Wherever a method is named below, the value is a machine-learned estimate of what it would give, not a calculation or measurement. Some random noise has been added.

Estimated r2SCAN predicts the relaxed adhesion energy (work per area to split the interface, minimized over which surface keeps the impurity) for Au(001)/W2C(101) (ζ-Fe2N structure) with 5.9 atoms/nm² of C between film and substrate (remark: not checked against measurements) to be 1.3 J/m2.
The estimated r2SCAN result for the interfacial work of separation of a layer of CuZn(110) on a substrate of Mg-ended KMgF3(001) (cubic perovskite structure) with Cl at 9.6 atoms per nm² sandwiched between them (remark: not checked against measurements) is about 0.03 J/m2.
Here the interfacial work of separation for Be(0001) deposited over 11.0 Cl atoms per square nanometre on fluorite-type NiSi2(110) (remark: this method has passed no lab check, and failed one on pairs that react) is given by estimated r2SCAN+rVV10 as 0.6 J/m².
In the estimated r2SCAN description of the Sb(0001)/TiO2(110) (rutile structure) junction incorporating Cl impurities at 7.3e14 cm⁻² (remark: not checked against measurements), the relaxed film-substrate work of separation is about 0.0 J/m2.
The relaxed interfacial work of separation obtained with estimated r2SCAN for Cu(001) bonded to TiC(110) (rock salt structure) with Si at an areal density of 5.0 nm^-2 in between (remark: not checked against measurements) is about 2.5 J/m².
The estimated r2SCAN+rVV10 data give the relaxed interfacial work of separation for an overlayer of In(101) on ZrO2(001) (baddeleyite structure) with B impurities at 4.5e14 cm⁻² at the buried interface (remark: this method failed a lab check: a work of adhesion's change between two substrates) as 0.4 J/m².
The table lists the estimated r2SCAN+rVV10 separation energy per unit area (after relaxation, impurity kept on the side that minimizes the energy) for an overlayer of Sn(100) on Ti-ended 312 MAX-type Ti3SiC2(0001) with 11.3 atoms of B per square nanometre at the buried interface (remark: this method has passed no lab check, and failed one on pairs that react) as 2.2 J/m².
The estimated r2SCAN impurity-modified work of separation for the Ag(111)/rock salt-type VN(001) stack with 6.0 atoms/nm² of H between the layers (remark: not checked against measurements) is about 0.9 J/m2.
